Properties predicted by machine learning for materials that may not exist (not first-principles results).

tetragonal pentaerythritol (C₅H₁₂O₄) by ML-r2SCAN with spin–orbit coupling → SOC-induced valence-band spin splitting 0.02 meV
Ag2Al2TeS3 [C2/c], (311) surface, from the bulk band edges by ML-hybrid DFT (HSE06) → CBM depth below vacuum 3.79 eV